amorphous aluminum boron lithium silicon oxide (B/(Al+B+Li+Si) = 0.06, Li/(Al+B+Li+Si) = 0.05, Si/(Al+B+Li+Si) = 0.03) | ML-r2SCAN+rVV10 (remark: a learned potential made the glass) | Young's modulus (Y) 147 GPa
amorphous Ti74Hf26 oxide | ML-r2SCAN+rVV10 (remark: a learned potential made the glass) | Young's modulus (Y) 131 GPa